Estimated by a model fitted to DFT

ML-estimated r²SCAN+rVV10 gives Pm-3m SrMg(100) on Pm-3m RuAl(110) a work of separation of 2.6 J/m².